Surrogate-model predictions

When a N interstitial paired with a Co interstitial (N_{i}–Co_{i}) in 4H-SiC is calculated with ML-estimated HSE06, the pairing energy (isolated defects minus complex) for Co_{i}^• + N_{i}^• -> (Co_{i}-N_{i})^•• is 0.82 eV.
When an Al vacancy defect paired with an As-for-N substitution (Vac_{Al}–As_{N}) in w-AlN is calculated with ML-HSE06, the pairing energy (isolated defects minus complex) for neutral pair from neutral constituents is 4.35 eV.
When B on Ca's site next to Ta on Ca's site in CaF2 (space group Fm-3m) is calculated with estimated HSE06, the pairing energy (isolated defects minus complex) for EF = Ev + Eg/2 is 0.33 eV.
When a Ni interstitial paired with a S-for-O substitution (Ni_{i}–S_{O}) in monoclinic HfO2 is calculated with estimated HSE06, the pairing energy (isolated defects minus complex) for S_{O}^× + Ni_{i}^× -> (S_{O}-Ni_{i})^× is 0.65 eV.
We ran ML-HSE06 on an O interstitial paired with a Cd-for-Ga substitution (O_{i}–Cd_{Ga}) in α-GaN and found that its pairing energy (isolated defects minus complex) for neutral pair from neutral constituents is 0.73 eV.
When a Hf-for-Ga substitution paired with a Cd-for-In substitution (Hf_{Ga}–Cd_{In}) in CuAu-type In0.5Ga0.5As (ordered alloy) is calculated with surrogate HSE06, the pairing energy (isolated defects minus complex) for Cd_{In}′ + Hf_{Ga}^• -> (Cd_{In}-Hf_{Ga})^× is 0.3 eV.
We ran surrogate HSE06 on a Ti-for-Zn substitution paired with an Ag-for-Zn substitution (Ti_{Zn}–Ag_{Zn}) in B4 ZnO and found that its pairing energy (isolated defects minus complex) for Ag_{Zn}′ + Ti_{Zn}^•• -> (Ag_{Zn}-Ti_{Zn})^• is 1.11 eV.
We ran estimated HSE06 on a Li interstitial paired with an Y-for-Ga substitution (Li_{i}–Y_{Ga}) in zinc blende GaAs and found that its pairing energy (isolated defects minus complex) for Y_{Ga}^× + Li_{i}^• -> (Y_{Ga}-Li_{i})^• is 0.1 eV.
We ran estimated HSE06 on a F-for-O substitution paired with a Be-for-Y substitution (F_{O}–Be_{Y}) in cubic Y2O3 and found that its pairing energy (isolated defects minus complex) for neutral pair from neutral constituents is 4.76 eV.
When interstitial F next to interstitial O in monoclinic ZrO2 (space group P21/c) is calculated with estimated HSE06, the pairing energy (isolated defects minus complex) for F_{i}′ + O_{i}′′ -> (F_{i}-O_{i})′′′ is 0.08 eV.
We ran estimated HSE06 on P on O's site next to interstitial N in wurtzite BeO (space group P63mc) and found that its pairing energy (isolated defects minus complex) for P_{O}^• + N_{i}^× -> (P_{O}-N_{i})^• is 3.25 eV.
When a Zr-for-Hf substitution paired with a Ge-for-Hf substitution (Zr_{Hf}–Ge_{Hf}) in hafnon (HfSiO4) is calculated with ML-HSE06, the pairing energy (isolated defects minus complex) for neutral pair from neutral constituents is -0.02 eV.